Estimates for ideal, clean interfaces

formula, functional, remark, result
Sb(0001) on V2C(110) (ζ-Fe2N structure), ML-estimated r2SCAN+rVV10, "this method has passed no lab check, and failed one on pairs that react", reversible work per unit area to separate the interface into two free surfaces 2.03 J m⁻²
orthorhombic CrB(111) on B1 MgO(100), ML-estimated r2SCAN+rVV10, this method failed a lab check: work of separation, work per unit area to separate the interface into two free surfaces 0.74 J m⁻²